Machine-learning estimates, not calculations

crystal	theory	remark	work of separation (WoS) [J/m²]
Cr3C(011) grown on ScB12(100)	ML-estimated r2SCAN+rVV10	-	5.36
TmIn3(100) grown on PtSe2(0001)	ML-estimated r2SCAN+rVV10	-	1.27
Pd3Sn(100) grown on Zr(0001)	ML-estimated r2SCAN+rVV10	-	4.94
BaSrTi2O6(110) [perovskite (100)] grown on LiCl(100)	ML-estimated r2SCAN+rVV10	-	0.48
AuBr(001) grown on SrZn2P2(0001)	ML-estimated r2SCAN+rVV10	-	0.29
P63/mcm Sc5Ge3(10-10) on P63/mmc Ti(10-11)	ML-estimated r2SCAN+rVV10	-	3.54
W2B(211) grown on Co2MnSn(110)	ML-estimated r2SCAN+rVV10	-	4.32
Er(10-10) grown on V3Sn(100)	ML-estimated r2SCAN+rVV10	-	3.02
Nb2C(100) grown on MgSiN2(010)	ML-estimated r2SCAN+rVV10	this method failed a lab check: work of separation	2.41
Ti5Se4(100) grown on W2C(010)	ML-estimated r2SCAN+rVV10	-	2.47
Pt3Ge(211) grown on RbO(011)	ML-estimated r2SCAN+rVV10	this method failed a lab check: work of separation	0.7
Na3OCl(100) grown on Bi2Te3(0001)	ML-estimated r2SCAN+rVV10	-	0.38